Throughout this document, values are a machine-learned model's estimates of what the named functional would produce, not calculations or measurements. Some random noise has been added.

If ML-estimated r²SCAN is used for an extra Ag atom between lattice sites at the interface of Rh2Sn on Si(111) (remark: an idealized interface), the resulting interfacial segregation energy (energy at the preferred interface site, taking the semiconductor interior as zero) is about -2.25 eV.
We report the ML-estimated r²SCAN interfacial segregation energy for the Li/SiGe(110) interface with a single Na interstitial (remark: an idealized interface) as -0.75 eV.
For the a-B0.9Hf0.1O1.55/Si(001) interface with Cu at an interstitial site (remark: an idealized interface; a learned potential made the glass), the segregation energy (energy change on moving the dopant from inside the semiconductor to its most stable interface site) at the ML-estimated r²SCAN level of theory is about 0.21 eV.
Applied to substitutional In on the Si site located at the Si(001)/Ta2Si boundary (remark: an idealized interface), ML-estimated r²SCAN gives the interfacial dopant segregation energy as -1.0 eV.
Applied to substitutional As placed at the a-Sc0.9Al0.1O1.5-on-Si(001) interface (remark: an idealized interface; a learned potential made the glass), ML-estimated r²SCAN gives the dopant segregation energy (best interface site relative to the semiconductor interior, negative if the interface is preferred) as -0.6 eV.
The segregation energy per dopant atom that ML-estimated r²SCAN assigns to an extra Ti atom between lattice sites at the junction of YCu2 (relaxed from COD 2310298) and Ge(001) (remark: an idealized interface) is -2.62 eV.
If ML-estimated r²SCAN is used for one In atom in place of a host Ge atom at the Ge(001) face beneath a layer of NiGa (CsCl type) (remark: an idealized interface), the resulting segregation energy (final minus initial energy as the dopant leaves the semiconductor interior for the best interface site) is about -0.6 eV.
In ML-estimated r²SCAN, the interface segregation energy (lowest-energy interface site minus semiconductor bulk site) associated with La on Si(110) with Ta at an interstitial site at the interface (remark: an idealized interface) is -1.9 eV.
We consider Mo3Si on SiGe(110) with one Sn atom in place of a host Si atom at the interface (remark: an idealized interface), for which the ML-estimated r²SCAN interfacial segregation energy is -0.3 eV.
What does ML-estimated r²SCAN give for the segregation energy (final minus initial energy as the dopant leaves the semiconductor interior for the best interface site) of the Sn/Si(111) interface with Mg at a site normally held by Si (remark: an idealized interface)? about -1.66 eV.
We consider Al occupying one Si site at the interface between CrGe and Si(111) (remark: an idealized interface), for which the ML-estimated r²SCAN segregation energy (negative when the best interface site is more stable than a site inside the semiconductor) is -1.7 eV.
Result for Na at an interstitial site at the Si(001) face beneath a layer of Hf3Ge2 (U3Si2 type) (remark: an idealized interface), ML-estimated r²SCAN level, interfacial segregation energy (energy at the preferred interface site, taking the semiconductor interior as zero): about -1.3 eV.
Method: ML-estimated r²SCAN; property: interfacial dopant segregation energy; structure: Al substituting for Si at the interface of Si(111) with an overlayer of La (fcc) (remark: an idealized interface); value: -1.4 eV.
Within the ML-estimated r²SCAN approximation, the interfacial segregation energy for the P-on-Ge substitution at the junction of Cr (bcc) and Ge(111) (remark: an idealized interface) takes the value -2.0 eV.
The ML-estimated r²SCAN number for the interfacial segregation energy (energy at the preferred interface site, taking the semiconductor interior as zero) of a single Au interstitial at the interface of SiGe(110) with an overlayer of NiGe (remark: an idealized interface) is -2.1 eV.
